ZnGa2Te4(100)/YScO3(110) interface by ML-r2SCAN+rVV10 with HSE06 band edges -> valence band lineup (film measured from the substrate) 1.28 eV
HfO2 covered by InPt by ML-r2SCAN (remark: a learned potential made the glass) -> ideal work of separation with unrelaxed surfaces 0.90 J m-2
a-Hf0.59P0.31Nb0.1O2.205 by ML-r2SCAN+rVV10 (remark: a learned potential made the glass) -> E 92 GPa
TiN(001) on Ti-terminated CaTiO3(010) by ML-r2SCAN+rVV10 (remark: this method failed a lab check) -> ideal work of separation 1.75 J m-2